At the ML-r²SCAN+rVV10 level, Ir8Sn7MoTe20 in P212121 shows a spontaneous magnetization of 0.006 T.